# A fitted model's guesses

a GaAs₁₋ₓSbₓ (x = 0.5625)/InₓGa₁₋ₓAs (x = 0.375) heterostructure grown on InP(001) was studied in ML-HSE06 + SOC (remark: this method failed a lab check), where its band offset VBM(GaAs₀.₄₃₇₅Sb₀.₅₆₂₅) − VBM(In₀.₃₇₅Ga₀.₆₂₅As) equals 0.4 eV.
Within ML-HSE06 + SOC, an In₀.₂₅Al₀.₅₆₂₅Ga₀.₁₈₇₅N/AlₓGa₁₋ₓN (x = 0.25) heterostructure grown on AlN(0001) (remark: this method failed a lab check) is found to have a band offset VBM(In₀.₂₅Al₀.₅₆₂₅Ga₀.₁₈₇₅N) − VBM(Al₀.₂₅Ga₀.₇₅N) of 0.2 eV.
Within ML-HSE06 + SOC, In0.6875Ga0.3125P/In0.5625Ga0.4375As0.0625P0.9375 on GaAs(001) (remark: this method failed a lab check) is found to have a band offset VBM(In₀.₆₈₇₅Ga₀.₃₁₂₅P) − VBM(In₀.₅₆₂₅Ga₀.₄₃₇₅As₀.₀₆₂₅P₀.₉₃₇₅) of 0.0 eV.
Within ML-HSE06 + SOC, In0.1875Al0.8125Sb/In0.375Al0.625As0.125Sb0.875 on InP(001) (remark: this method failed a lab check) is found to have a band offset VBM(In₀.₁₈₇₅Al₀.₈₁₂₅Sb) − VBM(In₀.₃₇₅Al₀.₆₂₅As₀.₁₂₅Sb₀.₈₇₅) of 0.0 eV.